ML estimates for possibly hypothetical materials (not first-principles results).

With ML-r2SCAN with HSE06's shift, we obtain for melt-quenched amorphous (Ta2O5)0.518(Y2O3)0.237(BaO)0.246 (remark: a learned potential made the glass; this method failed a lab check) an estimated optical band gap (Tauc) of 4.98 eV.

Calculations on melt-quenched amorphous Sb51Te26Se23 with ML-r2SCAN with HSE06's shift (remark: a learned potential made the glass; this method failed a lab check) yield an estimated optical band gap (Tauc) of 0.61 eV.

Calculations on melt-quenched amorphous Ga37Li12S51 with ML-r2SCAN with HSE06's shift (remark: a learned potential made the glass; this method failed a lab check) yield an estimated optical band gap (Tauc) of 2.66 eV.

Calculations on melt-quenched amorphous (HfO2)0.75(Y2O3)0.156(Al2O3)0.094 with ML-r2SCAN with HSE06's shift (remark: a learned potential made the glass; this method failed a lab check) yield an estimated optical band gap (Tauc) of 5.57 eV.

With ML-r2SCAN with HSE06's shift, we obtain for amorphous Al58Si42 oxynitride with 7% N (remark: a learned potential made the glass; this method failed a lab check) an estimated optical band gap (Tauc) of 5.89 eV.

Calculations on melt-quenched amorphous Ga27Ge20Se53 with ML-r2SCAN with HSE06's shift (remark: a learned potential made the glass; this method failed a lab check) yield an estimated optical band gap (Tauc) of 1.26 eV.

With ML-r2SCAN with HSE06's shift, we obtain for amorphous Si57Nb24Mg19 oxide (remark: a learned potential made the glass; this method failed a lab check) an estimated optical band gap (Tauc) of 4.70 eV.

Calculations on melt-quenched amorphous (WO3)0.734(Ta2O5)0.266 with ML-r2SCAN with HSE06's shift (remark: a learned potential made the glass; this method failed a lab check) yield an estimated optical band gap (Tauc) of 4.06 eV.